Predictions of a model fitted to DFT (not calculations)

Task: estimate the ML-DFT (r2SCAN) result for tetragonal Ni3Pt12Ga intermetallic (P4/mmm, No. 123).
Answer: shear elastic modulus 78 GPa

Q: What does ML-DFT (r2SCAN) give for trigonal Ga6SiBC2 (P3, No. 143)?
A: The shear elastic modulus is 61 GPa.